Estimated by a model fitted to DFT

Q: What does ML-DFT-HSE06 give for C_Hf–Ta_Hf in hafnon (hafnium orthosilicate) (remark: shallow levels aren't counted)?
A: The (4−/3−) CTL below the CBM is 0.91 eV.

Q: What does ML-estimated DFT-HSE06 give for C on Se's site next to Ga on Zn's site in zinc-blende ZnSe [F-43m] (remark: shallow levels aren't counted)?
A: The (0/+) CTL below the CBM is 2.31 eV.

Task: estimate the estimated DFT-HSE06 result for Be_Ga–N_i in α-gallium(III) nitride (remark: shallow levels aren't counted).
Answer: (+/2+) CTL below the CBM 2.33 eV

Task: estimate the estimated DFT-HSE06 result for Ag_La–Fe_i in A-type lanthana (remark: shallow levels aren't counted).
Answer: (2+/3+) CTL below the CBM 4.72 eV

Q: What does estimated DFT-HSE06 give for Sn_Ce–Li_i in ceria (cerium dioxide) (remark: shallow levels aren't counted)?
A: The (0/+) CTL below the CBM is 0.42 eV.

Task: estimate the ML-predicted DFT-HSE06 result for K_Si–Si_N in beta-silicon nitride [P63/m, hexagonal] (remark: shallow levels aren't counted).
Answer: (0/+) CTL below the CBM 3.71 eV

Q: What does ML-DFT-HSE06 give for F_N–F_N in c-boron nitride (remark: shallow levels aren't counted)?
A: The (0/+) CTL below the CBM is 2.11 eV.

Q: What does surrogate DFT-HSE06 give for F on O's site next to Mg on Ge's site in alpha-quartz GeO2 [P3121] (remark: shallow levels aren't counted)?
A: The (−/0) CTL below the CBM is 3.3 eV.

Q: What does ML-estimated DFT-HSE06 give for Y on In's site next to interstitial Mn in InGaZnO4 [P2/m] (an ordered alloy) (remark: shallow levels aren't counted)?
A: The (3+/4+) CTL below the CBM is 2.57 eV.

Task: estimate the ML-DFT-HSE06 result for Ti_Ga–W_Ga in cubic gallium(III) arsenide (remark: shallow levels aren't counted).
Answer: (2+/3+) CTL below the CBM 1.25 eV

Task: estimate the ML-estimated DFT-HSE06 result for I_O–Re_Si in alpha-quartz silicon dioxide (remark: shallow levels aren't counted).
Answer: (2+/3+) CTL below the CBM 6.6 eV

Q: What does estimated DFT-HSE06 give for Mg_Ti–Ta_Ti in anatase titania (remark: shallow levels aren't counted)?
A: The (−/+) CTL below the CBM is 2.59 eV.